Estimated by a model fitted to DFT

α-Al2O3, nearest-neighbor pair of interstitial Mn and a Ga atom occupying an Al site by ML-predicted HSE06 (remark: shallow levels aren't counted) => (-1/-2) level measured from the valence band maximum 7.56 eV
α-quartz SiO2, Al_Si-Nb_Si pair by ML-HSE06 (remark: shallow levels aren't counted) => thermodynamic 0/-1 level above the valence band 5.65 eV
4H-SiC, F_C-O_C complex by ML-estimated HSE06 (remark: shallow levels aren't counted) => +1/0 ionization level above the VBM 2.64 eV
wurtzite GaN, interstitial Cl as a nearest neighbour of F occupying one N site by surrogate HSE06 (remark: shallow levels aren't counted) => +3/+1 ionization level above the VBM 0.8 eV
CuAu-I ordered InGaAs2, nearest-neighbor pair of Zn replacing a Ga atom and substitutional Ca on the In sublattice, an ordered alloy by ML-predicted HSE06 (remark: shallow levels aren't counted) => -1/-2 level relative to the VBM 0.26 eV
wurtzite BeO (P63mc), interstitial F next to interstitial vanadium (V, which isn't a vacancy) by estimated hybrid DFT (HSE06) (remark: shallow levels aren't counted) => transition level above valence band (0/-1) 7.65 eV
bixbyite Y2O3, 1NN complex of an extra Cl atom between lattice sites with N occupying one O site by ML-predicted HSE06 (remark: shallow levels aren't counted) => 0/-1 charge-state transition energy above the VBM 3.11 eV
HfZrO4 (Pc), vacant Zr site and substitutional Ag on the Zr site on neighbouring sites, an ordered alloy by ML-HSE06 (remark: shallow levels aren't counted) => -4/-5 thermodynamic level (from VBM) 2.29 eV